Compound	Functional	Remark	Valence-band offset (first layer minus the second layer) [eV]
GaP0.4375As0.5625/Cd0.625Zn0.375S grown on Si0.25Ge0.75(001)	ML-HSE06 with spin–orbit coupling	this method failed a lab check	1.30
In0.0625Al0.9375As/Al0.0625Ga0.9375Sb on In0.375Al0.625Sb(110)	ML-HSE06 with spin–orbit coupling	this method failed a lab check	-0.70
Ga0.5In0.5As/Al0.875Ga0.125As0.25Sb0.75 grown on In0.25Ga0.75As(001)	ML-HSE06 with spin–orbit coupling	this method failed a lab check	-0.36
Al0.375Ga0.625As/MgS on GaAs(001)	ML-HSE06 with spin–orbit coupling	this method failed a lab check	2.42
InSb/Ge grown on GaAs0.3125P0.6875(001)	ML-HSE06 with spin–orbit coupling	this method failed a lab check	0.81
In0.125Ga0.875As/Al0.125Ga0.875As0.8125Sb0.1875 on InP(110)	ML-HSE06 with spin–orbit coupling	this method failed a lab check	-0.09
Ga0.375In0.625As/Ga0.375In0.625P grown on InP(001)	ML-HSE06 with spin–orbit coupling	this method failed a lab check	0.32
InAs0.5Sb0.5/In0.4375Al0.0625Ga0.5As on InP(110)	ML-HSE06 with spin–orbit coupling	this method failed a lab check	0.80
Cd0.4375Zn0.5625Se/Al0.5In0.5P grown on In0.3125Al0.6875As(001)	ML-HSE06 with spin–orbit coupling	this method failed a lab check	-0.21
Ga0.1875In0.8125As/GaAs grown on GaAs(001)	ML-HSE06 with spin–orbit coupling	this method failed a lab check	0.29
InP/AlSb0.0625As0.9375 grown on InAs(001)	ML-HSE06 with spin–orbit coupling	this method failed a lab check	-0.15
In0.125Ga0.875As0.1875Sb0.8125/In0.25Al0.375Ga0.375As0.25Sb0.75 grown on InP(001)	ML-HSE06 with spin–orbit coupling	this method failed a lab check	0.18
AlP/In0.625Al0.1875Ga0.1875P grown on GaAs(001)	ML-HSE06 with spin–orbit coupling	this method failed a lab check	-0.35
Sn0.0625Si0.9375/Si0.8125Ge0.0625Sn0.125 grown on Si0.25Ge0.75(001)	ML-HSE06 with spin–orbit coupling	this method failed a lab check	-0.10
Ga0.3125In0.6875As/Ga0.6875In0.3125As grown on In0.25Ga0.75As(001)	ML-HSE06 with spin–orbit coupling	this method failed a lab check	0.12
Ga0.6875Al0.3125As/Al0.625In0.375As grown on InP(001)	ML-HSE06 with spin–orbit coupling	this method failed a lab check	0.31
GaP/Ga0.4375In0.5625As grown on InP(001)	ML-HSE06 with spin–orbit coupling	this method failed a lab check	-0.07
InP/Al0.75Ga0.25As0.6875Sb0.3125 grown on InP(001)	ML-HSE06 with spin–orbit coupling	this method failed a lab check	-0.45
Al0.8125In0.1875N/In0.0625Al0.625Ga0.3125N grown on AlN(0001)	ML-HSE06 with spin–orbit coupling	this method failed a lab check	0.08
Ga0.875Al0.125Sb/Ga0.25Al0.75Sb grown on GaSb(001)	ML-HSE06 with spin–orbit coupling	this method failed a lab check	0.28
GaN/In0.25Al0.125Ga0.625N grown on Al0.0625Ga0.9375N(0001)	ML-HSE06 with spin–orbit coupling	this method failed a lab check	-0.19
In0.0625Al0.9375As0.5625Sb0.4375/In0.8125Al0.1875As0.75Sb0.25 grown on InP(001)	ML-HSE06 with spin–orbit coupling	this method failed a lab check	-0.37
Al0.25Ga0.75As0.625P0.375/In0.4375Al0.375Ga0.1875P on GaAs(001)	ML-HSE06 with spin–orbit coupling	this method failed a lab check	0.44
GaP/GaSb0.8125As0.1875 grown on GaAs(001)	ML-HSE06 with spin–orbit coupling	this method failed a lab check	-1.22